Estimated by a model fitted to DFT

Ag2BaSnS4(010) on a GaP(111)A substrate by ML-predicted r2SCAN+rVV10 -> ideal work of separation (W_sep) 1 J/m²
Ta2B(101) on a CaNb2O4(010) substrate by ML-predicted r2SCAN+rVV10 (remark: this method failed a lab check: work of separation) -> ideal work of separation (W_sep) 1.1 J/m²
Pm-3m YZn(110) on C2/m Ni3Sn4(20-1) by ML-predicted r2SCAN+rVV10 -> ideal work of separation (W_sep) 2.5 J/m²
TiSi(001)–Mo(110) interface by ML-predicted r2SCAN+rVV10 (remark: this method has passed no lab check, and failed one on pairs that react) -> separation work 3.9 J/m²
I4/mcm CoSn2(100) on Pm-3m ScPt(111) by ML-predicted r2SCAN+rVV10 -> ideal work of separation (W_sep) 2.6 J/m²
ZrSi2(001) on a hexagonal NbN(10-10) substrate by ML-predicted r2SCAN+rVV10 -> ideal work of separation (W_sep) 2.4 J/m²
YMg(110) on a Fe3Al(100) substrate by ML-predicted r2SCAN+rVV10 -> ideal work of separation (W_sep) 2.6 J/m²
AlF3(01−12)–Ga(010) interface by ML-predicted r2SCAN+rVV10 (remark: this method failed a lab check: a work of adhesion's change between two substrates) -> separation work 0.3 J/m²
Cu2GeTe3(010) on a Ca4As2O(101) substrate by ML-predicted r2SCAN+rVV10 (remark: this method failed a lab check: work of separation) -> ideal work of separation (W_sep) 0.9 J/m²
V(100) on a Cu2ZnGeTe4(001) substrate by ML-predicted r2SCAN+rVV10 (remark: this method failed a lab check: work of separation) -> ideal work of separation (W_sep) 2.8 J/m²
Pm-3m MgPd(100) on Fm-3m HfN(100) by ML-predicted r2SCAN+rVV10 -> ideal work of separation (W_sep) 3.3 J/m²
YCo5(10-10) on a Pb(100) substrate by ML-predicted r2SCAN+rVV10 -> ideal work of separation (W_sep) 2.4 J/m²
YZn(110) on a PbCl2(001) substrate by ML-predicted r2SCAN+rVV10 (remark: this method failed a lab check: work of separation) -> ideal work of separation (W_sep) 1.3 J/m²
P4/mmm Sr2Nb5O9(001) on P4/mbm V3B2(100) by ML-predicted r2SCAN+rVV10 -> ideal work of separation (W_sep) 3 J/m²
Im-3m Mo(110) on I41/amd LuVO4(100) by ML-predicted r2SCAN+rVV10 (remark: this method failed a lab check: work of separation) -> ideal work of separation (W_sep) 1.3 J/m²
Na(111) on a LaZn(110) substrate by ML-predicted r2SCAN+rVV10 -> ideal work of separation (W_sep) 0.7 J/m²